# Learned estimates of DFT results

Au6 Ca1 Sr5(411) surface (space group Immm, orthorhombic) | ML-r²SCAN | work function φ 2.59 eV
TiO2 (titanium(IV) oxide) (space group P2_1/c, monoclinic), Si replacing Ti | ML-r²SCAN with HSE06 band edges (remark: further charges may be stable) | (+1/0) CTL above the VBM 0.63 eV
Ge3 Se1 Te2 (space group R3m, rhombohedral), temperature: 300 | ML-r²SCAN+rVV10 | κL (avg., isotopically pure, 300 K, r2SCAN-BTE) 2.27 W m⁻¹ K⁻¹
Ag1 S5 Y7(110) surface (space group Cmcm, orthorhombic) | ML-r²SCAN | work function φ 3.03 eV
Sc2AgGa4Ge3 (space group P-4m2) | ML-r²SCAN | predicted electronic band gap 0.00 eV
Br4 Ca1 H4 Sr3 (space group P4mm, tetragonal) | ML-r²SCAN+rVV10 | κL (avg., isotopically pure, 300 K, r2SCAN-BTE) 2.65 W m⁻¹ K⁻¹
Mg1 Pt2 (space group I4_1/amd, tetragonal) | ML-r²SCAN | modulus of rigidity (G) 72 GPa
Y2Sc3Ta2C6 (space group R-3m) | ML-r²SCAN | predicted electronic band gap 0.00 eV
Pm-3m BaSnO3 (110) covered by P-3m1 CaCd2As2 (0001) | ML-r²SCAN+rVV10 with HSE06 band edges | valence band offset of CaCd2As2 with respect to BaSnO3 2.99 eV
SrIn2S2 (space group P2/m), (102) surface, from the bulk band edges | ML-r²SCAN+rVV10 | ionization potential (IP) 3.85 eV
Ag (001) on an YAlO3 (001) substrate | ML-r²SCAN+rVV10 with HSE06 band edges | ΦBn 3.55 eV
Cu6 Hf3 In2 Se14 Th2(001) surface (space group I-42m, tetragonal) | ML-r²SCAN | surface energy 0.23 J/m2
LaScO3/KTaO3 interface, (001) orientation, at the in-plane lattice constant of KTa0.75Nb0.25O3 | an ML model of a dielectric-dependent hybrid + spin-orbit coupling (remark: this method failed a lab check) | valence band offset of LaScO3 with respect to KTaO3 0.09 eV
Ag3 Hf3 Pd16 Si8 (space group P4/mmm, tetragonal) | ML-r²SCAN | predicted electronic band gap 0.00 eV
Ba1 N2 Sn1 (space group Pna2_1, orthorhombic) | ML-r²SCAN+rVV10 | predicted electronic band gap 1.79 eV
Au (space group Fm-3m), dilute Ru solute | ML-r²SCAN | solution enthalpy referenced to the pure solute element 1.41 eV